Surrogate-model predictions

## cubic Y2O3, nearest-neighbour pair of the S-on-O substitution and the N-on-O substitution
ML-predicted HSE06 results
binding energy (positive if they attract) (N_O(+2) + S_O(+2) → N_O–S_O(+4)): 0.95 eV

## 2H-WSe2, one K atom in an interstitial position and La at a site normally held by W side by side
ML-HSE06 results
binding energy (attraction positive) for La_W(0) + K_i(+1) → La_W–K_i(+1): 0.22 eV

## m-ZrO2, vacancy on the O sublattice adjacent to a vacancy left by a missing O atom
ML-estimated HSE06 results
complex binding energy with E_F at the conduction band's bottom: 0.21 eV

## β-Ga2O3, nearest-neighbor pair of a vacant oxygen site and a C_Ga substitution
ML-estimated HSE06 results
binding energy with the Fermi level at the host's own trapped hole's level: 0.66 eV